Machine-learning estimates, not calculations

Calculations on P63/mmc ZrNi3(0001) on C2/c CaAl4O7(100) with estimated r2SCAN+rVV10 (remark: this method failed a lab check: work of separation) yield a work of separation per unit area of 1.38 J m-2.

With estimated r2SCAN+rVV10, we obtain for hexagonal Hf(0001) on top of orthorhombic GdScO3(100) (remark: this method failed a lab check: work of separation) a work of separation per unit area of 2.75 J m-2.

Calculations on tetragonal Ir3Si(101) on top of cubic MgAg(111) with estimated r2SCAN+rVV10 yield a work of separation per unit area of 3 J m-2.

Calculations on tetragonal Hf3Te2(001) on top of rhombohedral MnTiO3(0001) with estimated r2SCAN+rVV10 (remark: this method failed a lab check: work of separation) yield a work of separation per unit area of 0.52 J m-2.

With estimated r2SCAN+rVV10, we obtain for P63/mmc K3Sb(0001) on P63/mmc Sc2O2S(0001) a work of separation per unit area of 0.36 J m-2.

Calculations on cubic Ti3AlN(110) on top of orthorhombic PtGe2(110) with estimated r2SCAN+rVV10 yield a work of separation per unit area of 4.3 J m-2.

Calculations on hexagonal ZnO(10-10) on top of rhombohedral MgPdF6(0001) with estimated r2SCAN+rVV10 yield a work of separation per unit area of 1.06 J m-2.

Calculations on cubic ScSe(100) on top of tetragonal ZnGeP2(110) with estimated r2SCAN+rVV10 (remark: this method failed a lab check: work of separation) yield a work of separation per unit area of 1.28 J m-2.

With estimated r2SCAN+rVV10, we obtain for P4/mmm TaRu(101) on Fm-3m Al(111) a work of separation per unit area of 3.57 J m-2.

With estimated r2SCAN+rVV10, we obtain for monoclinic HfTe3(001) on top of hexagonal Hf2S(0001) a work of separation per unit area of 2.53 J m-2.

With estimated r2SCAN+rVV10, we obtain for cubic Sc4C3(100) on top of tetragonal Ba4As2O(001) a work of separation per unit area of 1.37 J m-2.

With estimated r2SCAN+rVV10, we obtain for P6/mmm YSi2(10-11) on P-3m1 PtTe2(0001) a work of separation per unit area of 0.67 J m-2.

Calculations on tetragonal TiAl3(112) on top of hexagonal ZnO(10-10) with estimated r2SCAN+rVV10 (remark: this method failed a lab check: work of separation) yield a work of separation per unit area of 1.91 J m-2.

With estimated r2SCAN+rVV10, we obtain for orthorhombic SrSn(111) on top of cubic Pt(100) a work of separation per unit area of 3.27 J m-2.

Calculations on cubic Fe(110) on top of cubic CdSe(111)A with estimated r2SCAN+rVV10 (remark: this method failed a lab check: work of separation) yield a work of separation per unit area of 1.67 J m-2.

With estimated r2SCAN+rVV10, we obtain for Pm-3n Nb3Sn(111) on Fm-3m ZrO2(111) (remark: this method failed a lab check: work of separation) a work of separation per unit area of 1.68 J m-2.

Calculations on R-3m HgIn(01-12) on R-3m RbTbS2(10-14) with estimated r2SCAN+rVV10 (remark: this method failed a lab check: work of separation) yield a work of separation per unit area of 0.61 J m-2.

With estimated r2SCAN+rVV10, we obtain for Fm-3m La(100) on Pnma Pd3B(001) a work of separation per unit area of 3.22 J m-2.

Calculations on rhombohedral Ba3Nb2O8(0001) on top of cubic KMnF3(111) with estimated r2SCAN+rVV10 yield a work of separation per unit area of 0.73 J m-2.

Calculations on a film of NiAl(110) on MgTiO3(0001) with estimated r2SCAN+rVV10 (remark: this method failed a lab check: a work of adhesion's change between two substrates) yield an interface separation energy of 0.71 J m-2.

With estimated r2SCAN+rVV10, we obtain for a film of Cu(001) on quartz-type SiO2(0001) (remark: this method failed a lab check: a work of adhesion's change between two substrates) an interface separation energy of 0.37 J m-2.

Calculations on hexagonal LiPd(10-11) on top of rhombohedral PtCoO2(0001) with estimated r2SCAN+rVV10 yield a work of separation per unit area of 4.27 J m-2.

With estimated r2SCAN+rVV10, we obtain for tetragonal MnPt(001) on top of tetragonal Ba2ZrS4(001) (remark: this method failed a lab check: work of separation) a work of separation per unit area of 1.23 J m-2.

Calculations on cubic LaH2(110) on top of cubic BaNbO3(110) with estimated r2SCAN+rVV10 yield a work of separation per unit area of 1.39 J m-2.

Calculations on tetragonal Ni3P(100) on top of orthorhombic NiSi(001) with estimated r2SCAN+rVV10 yield a work of separation per unit area of 3.37 J m-2.

Calculations on orthorhombic Nb2B3(010) on top of tetragonal ZrAl3(001) with estimated r2SCAN+rVV10 yield a work of separation per unit area of 3.58 J m-2.

With estimated r2SCAN+rVV10, we obtain for tetragonal Pt2Si(112) on top of cubic Cr(100) a work of separation per unit area of 3.45 J m-2.

With estimated r2SCAN+rVV10, we obtain for P4/mmm TaRu(101) on P-3m1 Er2O2Se(01-11) (remark: this method failed a lab check: work of separation) a work of separation per unit area of 2 J m-2.

Calculations on orthorhombic InVO4(010) on top of orthorhombic Sr2Ta2O7(010) with estimated r2SCAN+rVV10 yield a work of separation per unit area of 0.71 J m-2.

With estimated r2SCAN+rVV10, we obtain for cubic Pd3Sn(100) on top of tetragonal BaO2(001) (remark: this method failed a lab check: work of separation) a work of separation per unit area of 0.93 J m-2.

Calculations on cubic NiMnSb(111) on top of hexagonal Sc5Ge3(0001) with estimated r2SCAN+rVV10 yield a work of separation per unit area of 2.65 J m-2.

Calculations on orthorhombic Co2Si(101) on top of trigonal Sb2Te(0001) with estimated r2SCAN+rVV10 yield a work of separation per unit area of 2.03 J m-2.